These notes report only estimates from a machine-learned model of what the named methods would give, not calculations or measurements. Some random noise has been added.

Next is the Cu_i defect at the interface that Si(110) forms with YRh5 (relaxed from COD 1523668) (remark: an idealized interface), where ML-estimated r2SCAN puts the segregation energy (final minus initial energy as the dopant leaves the semiconductor interior for the best interface site) at about -0.6 eV.
We report the ML-estimated r2SCAN interface segregation energy for the Sr5Si3 (relaxed from COD 8101453)/SiGe(001) interface with B on a host lattice site (remark: an idealized interface) as about -0.56 eV.
The ML-estimated r2SCAN value of the dopant segregation energy (positive if the dopant prefers the semiconductor interior to every interface site) for the N interstitial at the interface between amorphous Ga2O3 and Ge(001) (remark: an idealized interface; a learned potential made the glass) is -0.8 eV.
For the ScRh3/SiGe(001) heterointerface hosting a single H interstitial (remark: an idealized interface), we find the ML-estimated r2SCAN bulk-to-interface transfer energy (dopant energy at the best interface site minus that in the semiconductor) to be -1.2 eV.
The table lists the ML-estimated r2SCAN dopant segregation energy (positive if the dopant prefers the semiconductor interior to every interface site) for Zr at an interstitial site at the plane of contact between LaTe and SiGe(001) (remark: an idealized interface) as -1.6 eV.
If ML-estimated r2SCAN is used for amorphous Tm0.9Zn0.1O1.45 on Ge(001) with the B-on-Ge substitution at the interface (remark: an idealized interface; a learned potential made the glass), the resulting segregation energy (negative when the best interface site is more stable than a site inside the semiconductor) is -3.8 eV.
The ML-estimated r2SCAN segregation energy (best interface site versus semiconductor bulk, negative values favour pile-up) for Mn at an interstitial site in the interfacial region of BaSi6/Si(001) (remark: an idealized interface) is about -0.48 eV.
In the case of substitutional Be located at the Si(110)/La boundary (remark: an idealized interface), the energy of segregation (dopant at the optimal interface site minus dopant in the semiconductor) from ML-estimated r2SCAN is -1.86 eV.
In ML-estimated r2SCAN, the segregation energy (best interface site versus semiconductor bulk, negative values favour pile-up) associated with ScPd3 on Si(001) with Te at a site normally held by Si at the interface (remark: an idealized interface) is about -1.65 eV.
If you need the dopant segregation energy (positive if the dopant prefers the semiconductor interior to every interface site) for In at a site normally held by Si placed at the Cr (bcc)-on-SiGe(001) interface (remark: an idealized interface), ML-estimated r2SCAN gives about -1.3 eV.
The predicted best-site segregation energy (interface minus semiconductor interior) for a single S atom replacing Si at the Si3Ge(001) face beneath a layer of amorphous Al2O3 (remark: an idealized interface; a learned potential made the glass), using ML-estimated r2SCAN, is -1.9 eV.
